Surrogate-model predictions

crystal, method, remark, work of separation W_sep [J m⁻²]
In4Se3(010) grown on CsBr(110), ML-estimated r²SCAN+rVV10, -, 0.2
IrGe(011) grown on TaO2(110), ML-estimated r²SCAN+rVV10, -, 1.3
TiO(20-1) grown on hexagonal Co(0001), ML-estimated r²SCAN+rVV10, -, 3.5
LuRh2(111) grown on Au(111), ML-estimated r²SCAN+rVV10, -, 3.3
ThTe(110) grown on Nb2O5(100), ML-estimated r²SCAN+rVV10, this method failed a lab check: work of separation, 1.9
P63/mmc Co(0001) on I41/amd Sn(100), ML-estimated r²SCAN+rVV10, -, 2.7
Y2BiO2(103) grown on Al(110), ML-estimated r²SCAN+rVV10, -, 1.2
ScSe(100) grown on InI(010), ML-estimated r²SCAN+rVV10, this method failed a lab check: work of separation, 0.4
Cmcm BaPd(010) on Pm-3m PrHg(100), ML-estimated r²SCAN+rVV10, -, 1.2
YGa2(11-20) grown on Bi2Te2S(0001), ML-estimated r²SCAN+rVV10, this method failed a lab check: work of separation, 0.7
R-3c Ni3C(11-23) on P63/mmc Mg(10-11), ML-estimated r²SCAN+rVV10, -, 3
NiMnSb(111) grown on TaRu(101), ML-estimated r²SCAN+rVV10, -, 3.6